Values estimated by a neural network (not calculations).

When Ni4Zr3P (110) (space group Im-3m) is calculated with ML-RPBE, the RPBE adsorption energy of H is -0.76 eV.

When crystalline Nb3TaN4 on amorphous HfO2 is calculated with ML-r2SCAN (remark: a learned potential made the glass; this method failed a lab check), the WF_eff is 3.96 eV.